Estimated by a model fitted to DFT

crystal, method, remark, work of separation [J/m²]
Fd-3m PrPt2(111) on Pm-3m CuAu3(100), ML-estimated r2SCAN+rVV10, -, 3.21
film of cubic PdCu3(110) on hexagonal BaAg5(11-21), ML-estimated r2SCAN+rVV10, -, 2.46
film of CrSi2-type TaGe2(10-10) on cubic Ag2O(110), ML-estimated r2SCAN+rVV10, this method failed a lab check: work of separation, 3.14
film of face-centered cubic Rh(111) on tetragonal NbTe4(100), ML-estimated r2SCAN+rVV10, -, 1.74